Machine-learning estimates, not calculations

| compound | functional | work of interfacial separation [J/m²] |
|---|---|---|
| Pm-3n W(110) on R-3m LiPb(11-20) | estimated r2SCAN+rVV10 | 2.4 |